Machine-learning estimates for real and hypothetical materials (not first-principles results).

At the ML-DFT (r2SCAN) level, CaCuZnAl₃ (No. 187) shows a reflectivity (450 nm) of 64.6 %. According to ML-DFT (r2SCAN), MoRh₂Ir (No. 38) has a reflectivity (450 nm) of 69.6 %.